Estimated by a model fitted to DFT

ML-predicted r2SCAN+rVV10 predicts that Pm-3m LaSn3(111) on Fm-3m Rh(111) has a work of separation of 3.3 J/m².

ML-predicted r2SCAN+rVV10 predicts that hexagonal BN(0001) covered by hexagonal Ru(10-10) (remark: this method failed a lab check: work of separation) has a work of separation of 0.61 J/m².

ML-predicted r2SCAN+rVV10 gives Pt(001) in contact with SnO₂(101) (rutile structure) (remark: this method failed a lab check: a work of adhesion's change between two substrates) a work of separation of 2.06 J/m².

ML-predicted r2SCAN+rVV10 gives bcc W(110) covered by hcp Lu(10-10) a work of separation of 3.92 J/m².

ML-predicted r2SCAN+rVV10 predicts that tetragonal Co₂B(110) covered by orthorhombic CuTe(001) has a work of separation of 1.9 J/m².

ML-predicted r2SCAN+rVV10 predicts that cubic YB₁₂(110) covered by hexagonal TaSi₂(10-10) has a work of separation of 3.8 J/m².

ML-predicted r2SCAN+rVV10 gives C15 ScNi₂(100) covered by CsCl-type HoHg(100) a work of separation of 3.22 J/m².

ML-predicted r2SCAN+rVV10 predicts that Ca(111) in contact with Si-terminated W₅Si₃(110) (W5Si3 structure) (remark: this method has passed no lab check, and failed one on pairs that react) has a work of separation of 2.23 J/m².

ML-predicted r2SCAN+rVV10 predicts that hexagonal BaAgP(0001) covered by cubic TmAu(111) (remark: this method failed a lab check: work of separation) has a work of separation of 1.38 J/m².

ML-predicted r2SCAN+rVV10 gives cubic GaP(110) covered by tetragonal YSi₂(001) (remark: this method failed a lab check: work of separation) a work of separation of 1.06 J/m².

ML-predicted r2SCAN+rVV10 predicts that cubic HfRu(111) covered by α-Ti₃AlC₂(0001) has a work of separation of 4.59 J/m².

ML-predicted r2SCAN+rVV10 gives rhombohedral Ba₂BiSbO₆(10-11) covered by fcc Au(110) (remark: this method failed a lab check: work of separation) a work of separation of 0.76 J/m².

ML-predicted r2SCAN+rVV10 gives cubic BP(110) covered by cubic NdSe(100) (remark: this method failed a lab check: work of separation) a work of separation of 1.48 J/m².

ML-predicted r2SCAN+rVV10 predicts that bcc W(100) covered by hexagonal C(0001) has a work of separation of 1.72 J/m².

ML-predicted r2SCAN+rVV10 gives I4/mmm MoSi2(001) on Fd-3m Ge(100) (remark: this method failed a lab check: work of separation) a work of separation of 1.88 J/m².

ML-predicted r2SCAN+rVV10 predicts that tetragonal Cu₂ZnSnSe₄(001) covered by B2 TiTc(100) (remark: this method failed a lab check: work of separation) has a work of separation of 3.23 J/m².

ML-predicted r2SCAN+rVV10 predicts that A15 Nb₃Au(100) covered by fcc Au(110) has a work of separation of 3.84 J/m².

ML-predicted r2SCAN+rVV10 gives Pm-3m TmIn3(110) on F-43m ScNiBi(110) (remark: this method failed a lab check: work of separation) a work of separation of 2.26 J/m².

ML-predicted r2SCAN+rVV10 gives Pnma PtSi(101) on Fm-3m Rb2O(111) (remark: this method failed a lab check: work of separation) a work of separation of 0.68 J/m².

ML-predicted r2SCAN+rVV10 gives Bi(0001) on Mo-ended Mo2B(001) (CuAl2 structure) (remark: this method has passed no lab check, and failed one on pairs that react) a work of separation of 2.35 J/m².

ML-predicted r2SCAN+rVV10 predicts that Fd-3m HfMo2(111) on F-43m InSb(111)B (remark: this method failed a lab check: work of separation) has a work of separation of 3.3 J/m².

ML-predicted r2SCAN+rVV10 predicts that triclinic Nb₂Se₉(010) covered by hexagonal LaCu₂(10-11) (remark: this method failed a lab check: work of separation) has a work of separation of 2.03 J/m².

ML-predicted r2SCAN+rVV10 gives Pnma GdScO3(110) on Pnma YScO3(110) a work of separation of 3.99 J/m².

ML-predicted r2SCAN+rVV10 gives bcc W(111) covered by AlB2-type YSi₂(11-20) a work of separation of 3.54 J/m².